# Neural-network predictions for possibly hypothetical materials (not first-principles results)

Calculations on a hydrogen interstitial defect (H_i) in ErNaO2 (C2/c) (optimal growth conditions for forming the defect) with ML-r2SCAN with HSE06 band edges (remark: further charges may be stable) yield a formation energy with Fermi level in mid gap of 1.30 eV.

Calculations on NaKZn2Cl6 (R3) with ML-HSE06 yield an estimated band gap of 5.49 eV.